Estimated by a model fitted to DFT

| Compound | Space group | System | Functional | Remark | Result |
|---|---|---|---|---|---|
| β-Si3N4 | - | defect pair of a Si vacancy and a Mn interstitial | ML-estimated DFT-HSE06 | shallow levels aren't counted | (0/-) acceptor level above the valence band 2.54 eV |
| ZnO | P63mc | La migration by the vacancy mechanism, wurtzite, on Zn's site, paired with a vacancy of Zn, charge -1 | surrogate DFT-r2SCAN | - | migration barrier 1.6 eV |
| zinc-blende InP | - | defect pair of B replacing In and B replacing In | estimated DFT-HSE06 | - | pair binding energy for B_{In} (q = 0) + B_{In} (q = 0) ⇌ (B_{In}-B_{In}) (q = 0) (isolated defects minus complex) -0.24 eV |
| 2H-AlN | - | defect pair of Li replacing Al and Sn replacing Al | surrogate DFT-HSE06 | - | pair binding energy for Li_{Al} (q = 0) + Sn_{Al} (q = +1) ⇌ (Li_{Al}-Sn_{Al}) (q = +1) (isolated defects minus complex) 0.31 eV |
| baddeleyite (ZrO2) | - | defect pair of Ga replacing Zr and P replacing Zr | ML-predicted DFT-HSE06 | shallow levels aren't counted | (3+/2+) triple donor level above the valence band 0.14 eV |
| rhombohedral LaAlO3 | R-3c | N diffusing interstitially, 3+ charge state | estimated DFT-HSE06 | - | migration barrier 1.57 eV |
| β-Ga2O3 | C2/m | N diffusing interstitially, 1- charge state | ML-predicted DFT-r2SCAN | - | migration barrier 1.33 eV |
| rutile SnO2 | P42/mnm | F on O's site next to Li on Sn's site | ML-DFT-HSE06 | - | pair binding energy for F_{O} (q = +1) + Li_{Sn} (q = -1) ⇌ (F_{O}-Li_{Sn}) (q = 0) (isolated defects minus complex) 1.44 eV |